These calculated values have been blurred a little, so none is exact

BeO in P63mc, mobile interstitial Ga in charge state +1, wurtzite; approximate r2SCAN; rate-limiting migration barrier (within the (0 0 1) plane) 1.49 eV